Crystal  Space group  Functional  Result
Li2TcCl6  P-31m  ML-GW (G0W0 from r2SCAN)  estimated band gap in the presence of spin-orbit coupling 3.70 eV
Y10Ta4O25  Pm  ML-DFT-r2SCAN  net spin moment 0.000 μB/atom
Ru$_{2}$Sc$_{2}$Si$_{2}$C  P2$_{1}$/m  ML-DFT-r2SCAN  ε$_{2}$ at 1.5 eV excluding the intraband (Drude) term 19.0
Sr2MgZn6  P-3m1  ML-DFT-r2SCAN  smallest eigenvalue of the unscreened plasma frequency tensor 4.66 eV